Neural-network predictions (not calculations):

rhombohedral KYS2(0001)/orthorhombic Cu2CdGeS4(010) heterointerface; ML-r2SCAN+rVV10 with HSE06 band edges; valence-band edge of KYS2 above that of Cu2CdGeS4: 1.56 eV
rhombohedral KNdTe2(10-14)/orthorhombic Cu2CdGeS4(010) heterointerface; ML-r2SCAN+rVV10 with HSE06 band edges (remark: 4f levels left out); valence-band edge of KNdTe2 above that of Cu2CdGeS4: 0.65 eV
B1 KI(110)/kesterite Cu2ZnSnS4(001) heterointerface, coincidence cell 2; ML-r2SCAN+rVV10 with HSE06 band edges; valence-band edge of KI above that of Cu2ZnSnS4: -1.48 eV
P-3m1 Ge2Sb2Te5(0001) on P42/mnm SnO2(100); ML-r2SCAN+rVV10 with HSE06 band edges; valence-band edge of Ge2Sb2Te5 above that of SnO2: 3.43 eV